Calculated results with some random noise added

One Cl atom in place of a host O atom and a single C atom replacing O on neighbouring sites in alpha-Al2O3 (space group R-3c) was studied in approximate HSE06 (remark: C_O–Cl_O(+7) has rearranged away from the named sites; C_O–Cl_O(+7) may not be converged; C_O–Cl_O(+5) may not be converged; the host may rearrange around C_O–Cl_O(+5); the host may rearrange around C_O–Cl_O(+7)), where its thermodynamic +7/+5 level above the valence band equals 0.34 eV. A Si_Y substitution beside Ge replacing an Y atom in cubic Y2O3 (space group Ia-3) was studied in approximate HSE06, where its position of the +2/0 level above the VBM equals 3.43 eV. Within approximate HSE06, the H_i defect and a single La atom replacing Hf side by side in polar orthorhombic HfO2 is found to have a binding energy of the neutral pair of 5.26 eV. Within approximate HSE06, Be replacing an In atom paired with P replacing an In atom in zinc-blende InP is found to have a fixed-charge binding energy for Be_In(-1) + P_In(+1) → Be_In–P_In(0) of 0.2 eV. Be in place of one Ga atom paired with a V_As vacancy in zinc-blende GaAs (space group F-43m) was studied in approximate HSE06, where its transition level above valence band (+2/0) equals -0.13 eV. Within approximate HSE06, a single Ge vacancy and a vacant O site on neighbouring sites in argutite (GeO2) (remark: v_Ge–v_O can rearrange into a lower defect; v_Ge can rearrange into a lower defect) is found to have a binding energy (positive if they attract) (v_Ge(-3) + v_O(+2) → v_Ge–v_O(-1)) of 4.16 eV. Within approximate HSE06, N substituting for O with Y at a site normally held by La as its nearest neighbour in hexagonal La2O3 (remark: the host may rearrange around N_O–Y_La(+3); the host may rearrange around N_O(+3); N_O(+3) may not be converged) is found to have a binding energy (positive if they attract) (N_O(+3) + Y_La(0) → N_O–Y_La(+3)) of 0.47 eV. Ge on Ga's site next to Zn on Ga's site in monoclinic Ga2O3 was studied in approximate HSE06, where its complex binding energy with E_F at mid-gap equals 0.31 eV. Within approximate HSE06, O on C's site next to O on C's site in 4H-SiC is found to have a reaction energy gain for O_C(0) + O_C(0) → O_C–O_C(0) of 1.36 eV. Within approximate HSE06, the C-on-O substitution adjacent to one N atom in place of a host O atom in Hf0.5Zr0.5O2 in hafnia's polar orthorhombic form, with Hf and Zr in alternate (001) planes (remark: C_O–N_O(+5) may not be converged; the host may rearrange around C_O(+6); C_O(+6) may not be converged; a level of C_O–N_O may be missing) is found to have a stabilization energy of the pair in C_O(+6) + N_O(-1) → C_O–N_O(+5) of 3.13 eV. Within approximate HSE06, a nearest-neighbor pair of substitutional nitrogen on the oxygen sublattice and a N_O substitution in InGaZnO4 (space group P2/m) (an ordered alloy) is found to have a thermodynamic -1/-2 level above the valence band of 1.72 eV. Within approximate HSE06, B on Be's site next to interstitial H in wurtzite BeO (space group P63mc) is found to have a depth of the 0/-2 level below the CBM of 1.67 eV. The nearest-neighbour configuration of a vacant Mo site and a vacancy left by a missing Mo atom in molybdenite (MoS2) (space group P63/mmc) was studied in approximate HSE06 (remark: v_Mo–v_Mo can rearrange into a lower defect), where its binding energy for all-neutral constituents equals 2.24 eV. Within approximate HSE06, Bi substituting for Si next to substitutional Pt on the Si sublattice in Si-I (remark: Bi_Si–Pt_Si(-1) has rearranged away from the named sites; Bi_Si–Pt_Si(-2) has rearranged away from the named sites; at or just beyond a band edge in HSE06) is found to have a ε(-1/-2) measured down from the conduction band edge of 0.42 eV. Within approximate r2SCAN, diffusing Zn interstitials carrying total charge +2 in cubic BN is found to have a diffusion barrier (in all three dimensions) of 1.27 eV. Within approximate HSE06, Zn migration by the interstitial mechanism in YF3 (space group Pnma) (orthorhombic, charge +2) is found to have a migration barrier (along [0 1 0]) of 1.46 eV. Within approximate HSE06, substitutional Ge on the C sublattice next to substitutional O on the C sublattice in diamond is found to have a ε(0/-1) above the valence band maximum of 2.97 eV. Ge_i(0) in rhombohedral LaAlO3 was studied in approximate HSE06 (remark: r2SCAN's barrier changed by -0.39 eV from the smaller supercell to the larger, so it may not be converged in the cell's size), where its migration enthalpy (in all three dimensions) equals 1.29 eV. Within approximate HSE06, a hydrogen atom at an interstitial site beside a hydrogen atom at an interstitial site in cubic BAs (space group F-43m) is found to have a charge-conserving binding energy for H_i(0) + H_i(0) → H_i–H_i(0) of 1.83 eV. Within approximate HSE06, the O vacancy paired with the Mg_Cu substitutional defect at nearest-neighbour distance in Cu2O (space group Pn-3m) (remark: Mg_Cu–v_O(+1) has rearranged away from the named sites; Mg_Cu–v_O(0) has rearranged away from the named sites) is found to have a ε(+1/0) referenced to the valence band edge of 1.03 eV. A nitrogen atom occupying a germanium site in germanium was studied in approximate HSE06, where its (0/-1) level measured from the valence band maximum equals 0.35 eV. Within approximate HSE06, one Mo atom in place of a host W atom and interstitial H side by side in bulk 2H-WSe2 is found to have a ε(+1/0) above the valence band maximum of 0.65 eV. A nearest-neighbor pair of a vacancy on the Zn site and substitutional Ag on the Zn sublattice in zinc-blende ZnS was studied in approximate HSE06 (remark: Ag_Zn–v_Zn(+1) can rearrange into a lower defect; the host may rearrange around Ag_Zn–v_Zn(+1); the host may rearrange around Ag_Zn–v_Zn(0); Ag_Zn–v_Zn can rearrange into a lower defect), where its position of the +1/0 level above the VBM equals -0.08 eV. The Si_In-V_In complex in In0.5Ga0.5As, with In and Ga in alternate (001) planes (the real alloy is mostly random) was studied in approximate HSE06 (remark: v_In can rearrange into a lower defect), where its binding energy (positive if they attract) (Si_In(+1) + v_In(-2) → Si_In–v_In(-1)) equals 0.44 eV.